compound; symmetry; method; static ε_r
tetragonal BaSm₂PdO₅; P4/mbm; ML-r2SCAN; 23
Rb2Sr2S2F7; C2; ML-r2SCAN+rVV10 and HSE06; 7
orthorhombic K₂Cr₄GaFeO₁₆; Pbam; ML-r2SCAN; 9
SrAl2Bi2O7; R32; ML-r2SCAN; 10
WTcTe3S; C2; ML-r2SCAN and r2SCAN+rVV10; 16
orthorhombic MgCr₄O₉; C222₁; ML-r2SCAN+U, with HSE06's ε∞; 15
monoclinic Cd₂Sr₃CaO₆; C2/m; ML-r2SCAN and r2SCAN+rVV10; 18
tetragonal YbBi₂O₄Br; P4/mmm; ML-r2SCAN and HSE06; 22
orthorhombic AlHfBO₅; Pccm; ML-r2SCAN; 12
monoclinic Cu₂(OH)₃Br; P2₁/m; ML-r2SCAN+rVV10 and HSE06; 7
tetragonal LiNdY₂Ag₂O₆; I4₁/amd; ML-r2SCAN; 15
Hg2SnSiP4; I-4; ML-r2SCAN; 18
triclinic AuPS₄; P1̄; ML-r2SCAN; 6.5
hexagonal barium gallate (BaGa₂O₄); P6₃; ML-r2SCAN; 12
ScSb15O24; Pm; ML-r2SCAN; 24
Mg6MnFeO8; P4/mmm; ML-PBEsol+U; 12
Sc3FeAgS2O12; C2; ML-r2SCAN+U and HSE06; 12
cubic ordered BeTe₀.₅Se₀.₅; Fd3̄; ML-r2SCAN; 8
HgLaF5; P4/mmm; ML-r2SCAN; 14
monoclinic NaLi₃V₈O₂₂; C2/m; ML-HSE06; 21
trigonal Ba₂Zn(PO₄)₂; P3̄m1; ML-r2SCAN; 12
monoclinic Nd₃MnTlS₇; C2/m; ML-r2SCAN and HSE06; 23
orthorhombic RaMg₅SiO₁₂; Fmmm; ML-r2SCAN+U and PBEsol+U; 10
rhombohedral Cs₄HgP₂; R3̄m; ML-r2SCAN and r2SCAN+rVV10; 9
cubic LiGeGa; F4̄3m; ML-r2SCAN; 21
Li5Ag3Ti4O12; C2/m; ML-r2SCAN+U; 28
tetragonal La₃Si₆N₁₁; P4bm; ML-r2SCAN; 14
DyInSbP; P21; ML-HSEsol; 21
cubic Sc₃Sb₅O₁₂; I4̄3m; ML-r2SCAN; 25
triclinic BaC₃P₃O₉NH₁₀; P1̄; ML-r2SCAN; 6.0
Ni2Zr3O8; P63mc; ML-r2SCANh; 17
monoclinic LiVMoO₆; Cm; ML-HSE06; 17